Ca3RhAl3 (C2/m) / ML-r²SCAN (remark: probably metallic, and in good metals electrons carry most of the heat) / minimum lattice thermal conductivity κ_min: 0.689 W/m·K
C14H32N2O8Ta2 (P-1) / ML-r²SCAN+rVV10 / minimum lattice thermal conductivity κ_min: 0.89 W/m·K
BaMgVNiO7 (R-3m) / ML-r²SCAN / minimum lattice thermal conductivity κ_min: 1.20 W/m·K
BaCaThMg2 (R-3m) / ML-r²SCAN (remark: probably metallic, and in good metals electrons carry most of the heat) / minimum lattice thermal conductivity κ_min: 0.348 W/m·K
HfFeOsGe (F-43m) / ML-r²SCAN / minimum lattice thermal conductivity κ_min: 1.01 W/m·K
La3NiAl (P4_2/mnm) / ML-r²SCAN (remark: probably metallic, and in good metals electrons carry most of the heat) / minimum lattice thermal conductivity κ_min: 0.411 W/m·K
In2AuAl4 (Cmmm) / ML-r²SCAN (remark: probably metallic, and in good metals electrons carry most of the heat) / minimum lattice thermal conductivity κ_min: 0.558 W/m·K
CsCuS3 (C2/c) / ML-r²SCAN+rVV10 / minimum lattice thermal conductivity κ_min: 0.368 W/m·K
Cd3In4Se9 (C2) / ML-r²SCAN+rVV10 / minimum lattice thermal conductivity κ_min: 0.394 W/m·K
Ga4NiZn3 (P4/mmm) / ML-r²SCAN (remark: probably metallic, and in good metals electrons carry most of the heat) / minimum lattice thermal conductivity κ_min: 0.672 W/m·K
Sr2Ni2Au3Sn (Cm) / ML-r²SCAN (remark: probably metallic, and in good metals electrons carry most of the heat) / minimum lattice thermal conductivity κ_min: 0.466 W/m·K
CrB3 (R-3m) / ML-r²SCAN (remark: probably metallic, and in good metals electrons carry most of the heat) / minimum lattice thermal conductivity κ_min: 3.10 W/m·K
Mg4BeTe5 (I-4) / ML-r²SCAN+rVV10 / minimum lattice thermal conductivity κ_min: 0.457 W/m·K
Yb2Co12P7 (P-6) / ML-r²SCAN (remark: probably metallic, and in good metals electrons carry most of the heat) / minimum lattice thermal conductivity κ_min: 1.44 W/m·K
Y2Mg3Pt2Ga (Cm) / ML-r²SCAN (remark: probably metallic, and in good metals electrons carry most of the heat) / minimum lattice thermal conductivity κ_min: 0.616 W/m·K
Ca3V4Fe2Ni6Ge5 (P6_3/mmc) / ML-r²SCAN (remark: probably metallic, and in good metals electrons carry most of the heat) / minimum lattice thermal conductivity κ_min: 1.08 W/m·K
NdAu2Zn2 (I4/mmm) / ML-r²SCAN (remark: probably metallic, and in good metals electrons carry most of the heat) / minimum lattice thermal conductivity κ_min: 0.464 W/m·K
SrZrPt2 (P21/m) / ML-r²SCAN (remark: probably metallic, and in good metals electrons carry most of the heat) / minimum lattice thermal conductivity κ_min: 0.501 W/m·K
Li3LaS3 (R-3) / ML-r²SCAN+rVV10 / minimum lattice thermal conductivity κ_min: 0.85 W/m·K
MnRh5 (P-6m2) / ML-r²SCAN (remark: probably metallic, and in good metals electrons carry most of the heat) / minimum lattice thermal conductivity κ_min: 1.16 W/m·K
HScO2 (P2_1/c) / ML-r²SCAN+rVV10 / minimum lattice thermal conductivity κ_min: 1.99 W/m·K
Sr8Ti3Al4PdO20 (I41/acd) / ML-r²SCAN+U / minimum lattice thermal conductivity κ_min: 1.63 W/m·K
Lu3AlO (Cmcm) / ML-r²SCAN (remark: probably metallic, and in good metals electrons carry most of the heat) / minimum lattice thermal conductivity κ_min: 0.733 W/m·K
Y3Cl2Ge2 (Immm) / ML-r²SCAN (remark: probably metallic, and in good metals electrons carry most of the heat) / minimum lattice thermal conductivity κ_min: 0.617 W/m·K
Ge6As9Pd10Au5 (P1) / ML-r²SCAN+rVV10 (remark: probably metallic, and in good metals electrons carry most of the heat) / minimum lattice thermal conductivity κ_min: 0.624 W/m·K
ScTaPt2Sn2 (Pmn2_1) / ML-r²SCAN / minimum lattice thermal conductivity κ_min: 0.697 W/m·K
Ir5CuZn4 (P4/mmm) / ML-r²SCAN (remark: probably metallic, and in good metals electrons carry most of the heat) / minimum lattice thermal conductivity κ_min: 0.92 W/m·K
SnAsSe3 (R3m) / ML-r²SCAN+rVV10 (remark: probably metallic, and in good metals electrons carry most of the heat) / minimum lattice thermal conductivity κ_min: 0.434 W/m·K
La6Y4Zn9Co3Pd3 (Fdd2) / ML-r²SCAN (remark: probably metallic, and in good metals electrons carry most of the heat) / minimum lattice thermal conductivity κ_min: 0.539 W/m·K
KLi2AcAs2 (R-3m) / ML-r²SCAN+rVV10 / minimum lattice thermal conductivity κ_min: 0.564 W/m·K
Y2Co2Ge2C (C2/m) / ML-r²SCAN (remark: probably metallic, and in good metals electrons carry most of the heat) / minimum lattice thermal conductivity κ_min: 1.05 W/m·K
BaNb3S6 (P63/mcm) / ML-r²SCAN (remark: probably metallic, and in good metals electrons carry most of the heat) / minimum lattice thermal conductivity κ_min: 0.733 W/m·K